{"compound": "AlAs0.6875P0.3125/Zn0.875Mg0.125S0.5Se0.5 on Si(001)", "method": "ML-HSE06 + SOC", "remark": "this method failed a lab check", "hole barrier from the first layer into the second [eV]": 0.76}
{"compound": "tetragonal MnS", "space_group": "P4_2/mmc, no. 131", "method": "ML-DFT (r2SCAN)", "electronic permittivity by r2SCAN": 5.55}